ML estimates for materials that may not exist:

ML-r²SCAN+rVV10 predicts that a TlCeAuSe3(111) slab (Cmcm) has a valence band maximum below the vacuum level of 5.23 eV.

ML-DFT-PBEsol gives Nb3Ni10As3P4 (P-4m2) a K_0 of 197 GPa.

ML-DFT-r2SCAN predicts that the V3Pt–amorphous Al2O3 interface, with 7 interfacial O atoms per nm² (remark: a learned potential made the glass) has an unrelaxed W_sep of 2.05 J/m2.

ML-DFT-r2SCAN gives a neutral Sc vacancy in Sc5As4Th (Immm) (Sc-rich) a formation energy E_f of 1.25 eV.

ML-r²SCAN+rVV10 gives BaRhGa3 (Cmcm) a formation energy per atom of -0.59 eV per atom.

ML-r²SCAN with HSE06 band edges gives a substitutional nitrogen impurity at the hydrogen site (N_{H}) in Fr3RuH7 (Fmm2) (remark: further charges may be stable) an acceptor ionization energy (0/−) of 2.51 eV.

ML-r²SCAN+rVV10 predicts that PdSi(011) on an InAs(100) substrate (remark: this method failed a lab check) has a work of separation W_sep of 1.57 J/m2.

ML-r²SCAN with HSE06's shift predicts that amorphous Fe58Zr42 oxide (remark: a learned potential made the glass; this method failed a lab check) has an estimated band gap energy by the Tauc method of 4.14 eV.

an ML model of the study of a defect (r²SCAN, against HSE06's band edges) predicts that a manganese interstitial (Mn_{i}) in Mn6Zn3Sn3Te4S8 (Cm) (remark: further charges may be stable) has a defect formation energy (DFE) with E_F at the center of the band gap, under defect-favoring growth conditions of 1.31 eV.

ML-r²SCAN with HSE06's shift predicts that amorphous silicon germanium tantalum boron oxide (Si0.72Ge0.17Ta0.06B0.05O2.005) (remark: a learned potential made the glass; this method failed a lab check) has an estimated band gap energy by the Tauc method of 6.10 eV.

ML-DFT-r2SCAN gives a dilute Cr impurity in Nb (I-43m) an impurity solution energy relative to its pure element of 0.45 eV.

ML-r²SCAN+rVV10 gives Co2Al9(001) on a Ni3Se2(10-11) substrate (remark: this method failed a lab check) a work of separation W_sep of 2.07 J/m2.